Rough figures, taken from calculations and perturbed at random.

When a La atom occupying a Sr lattice site next to a Nb atom occupying a Ti lattice site in tetragonal strontium titanium oxide (I4/mcm, #140) (remark: sensitive to the host's soft mode; the perfect host can distort, which the reference lacks) is treated with approximate HSE06, the association energy (n-type limit, E<sub>F</sub> = E<sub>c</sub>, energy released on pairing) is about 0.20 eV.
With the approximate HSE06+SOC functional, the conduction band step from In<sub>0.3125</sub>Ga<sub>0.6875</sub>As<sub>0.5</sub>Sb<sub>0.5</sub> to In<sub>0.5625</sub>Al<sub>0.4375</sub>As for the interface of In<sub>0.3125</sub>Ga<sub>0.6875</sub>As<sub>0.5</sub>Sb<sub>0.5</sub> with In<sub>0.5625</sub>Al<sub>0.4375</sub>As grown on GaP<sub>0.3125</sub>Sb<sub>0.6875</sub>(001) works out to 0.33 eV.
For reference, the approximate HSE06 energy at the Ga site in bulk GaN relative to the main interface site for substitutional Si on the Al or Ga site at the AlN/GaN(0001) heterointerface (2.85×10¹⁴ per cm²) is about -0.24 eV.
For reference, the approximate r2SCAN+rVV10 with HSE06 band edges valence band step from PtSeTe to Mo<sub>0.5</sub>W<sub>0.5</sub>S<sub>2</sub> for PtSeTe on Mo0.5W0.5S2 (remark: this method failed a lab check: barrier for holes) is about -1.16 eV.
The approximate HSE06 prediction for the association energy (neutral defects, energy released on pairing) of an Al atom occupying a Zr lattice site next to an Y atom occupying a Zr lattice site in ordered Hf<sub>0.5</sub>Zr<sub>0.5</sub>O<sub>2</sub> (Pc, #7, an ordered alloy) is about 0.87 eV.
Applied to S on As's site next to Si on Ga's site in CuAu-I ordered InGaAs2 (P-4m2, an ordered alloy), approximate r2SCAN gives the minimum energy found with respect to the nearest pair for charge +2 and defect–defect distance 5.01 Å as about -0.4 eV.
Q: What is the approximate r2SCAN Q<sub>d</sub> for vacancy-mediated Re diffusion on the Ni sublattice in nickel (Fm-3m, #225, fcc)? A: about 2.80 eV.
